# Neural-network predictions for possibly hypothetical materials

[ML-DFT (r2SCAN)] Sr₂Pd₅Ge₂ in No. 123: localized surface plasmon resonance quality factor −ε1/ε2 at 633 nm = 0.23
[ML-DFT (r2SCAN)] Ag₆GaSn in No. 123: localized surface plasmon resonance quality factor −ε1/ε2 at 633 nm = 2.64
[ML-DFT (r2SCAN)] Sc₂InSb₃Pt₂ in No. 166: localized surface plasmon resonance quality factor −ε1/ε2 at 633 nm = 0.01
[ML-DFT (r2SCAN)] EuMg₈Cu₄ in No. 139: localized surface plasmon resonance quality factor −ε1/ε2 at 633 nm = 1.24